Predictions of a model fitted to DFT for possibly hypothetical materials:

[ML-DFT (r2SCAN)] Au3In/Cd2SeTe(110): specific interfacial energy = 0.38 J/m²
[ML-r2SCAN+rVV10] amorphous Se83B17 oxynitride with 26% N (remark: a learned potential made the glass): Young's modulus (Y) = 40.6 GPa
[ML-DFT (r2SCAN)] MnScInS3 (Cmcm), (010) surface, from the bulk band edges: ionization potential (IP) = 4.82 eV
[ML-DFT (r2SCAN)] As1 Hf1 (P-6m2): heat of formation = -1.07 eV per atom
[ML-r2SCAN+U] (02-21) F20 Li2 Mo3 surface (P-3): ionization potential (IP) = 10.20 eV
[ML-DFT (r2SCAN)] Ag1 Ga5 Ta6 (Cmmm): heat of formation = -0.16 eV per atom
[ML-DFT (r2SCAN)] YCl3 (Pnma), (111) surface: surface energy σ = 0.21 J/m²
[ML-r2SCAN+U] Ag2 Cl5 O1 Ru1 (I4mm): electron effective mass m* = 5.3 m₀
[ML-r2SCAN+U] Cd2TaVO6 (I4/m) (remark: without LO-TO splitting): maximum zone-center phonon frequency (no LO-TO splitting) = 820 cm⁻¹
[ML-r2SCAN+D3] Ge-Se glass (45 at.% Se, balance Ge) (remark: a learned potential made the glass): predicted electronic gap not counting tail states = 1.36 eV
[ML-hybrid DFT (HSE06)] gallium phosphide (P6_3mc), Sb incorporated on the P sublattice (remark: further charges may be stable): E(+/0) - E_VBM = 0.01 eV
[ML-r2SCAN+rVV10] Cu3 S3 Sb1 (P2_13): predicted VBM–CBM gap = 1.42 eV